Rough figures, taken from calculations and perturbed at random

Crystal, Space group, System, Functional, Remark, Result
bixbyite Y2O3, -, "vacancy-mediated indium diffusion on the yttrium sublattice, triply negative", approximate HSE06, -, migration barrier for 3D diffusion 2.5 eV
wurtzite GaN, P63mc, P_N–Ca_Ga, approximate HSE06, Ca_Ga–P_N can rearrange into a lower defect, pair binding energy for Ca_Ga^{0} + P_N^{0} ⇌ (Ca_Ga-P_N)^{0} (positive means attraction) -0.24 eV
zinc-blende GaAs, F-43m, Mg on Ga's site next to interstitial H, approximate HSE06, -, pair binding energy for Fermi level in the middle of the gap (positive means attraction) 0.6 eV
CuAu-I ordered InGaAs2, P-4m2, "Te on As's site next to a vacancy of Ga, an ordered alloy", approximate HSE06, -, (-1/-2) defect level above the top of the valence band 0.49 eV
B4 ZnO, -, Zn_i–Cu_Zn, approximate HSE06, Cu_Zn–Zn_i(+2) has rearranged away from the named sites, pair binding energy for Fermi level at the valence band maximum (positive means attraction) 0.55 eV
zinc-blende InP, F-43m, Be on In's site next to C on P's site, approximate HSE06, -, pair binding energy for Be_In^{-1} + C_P^{-1} + h⁺ ⇌ (Be_In-C_P)^{-1} (positive means attraction) -0.62 eV
beta-Si3N4, -, Hf_Si–Hf_Si, approximate HSE06, -, pair binding energy for Hf_Si^{-1} + Hf_Si^{0} ⇌ (Hf_Si-Hf_Si)^{-1} (positive means attraction) 0.79 eV
ferroelectric orthorhombic HfO2, -, H_i–N_O, approximate HSE06, -, pair binding energy for N_O^{-1} + H_i^{+1} ⇌ (N_O-H_i)^{0} (positive means attraction) 1.18 eV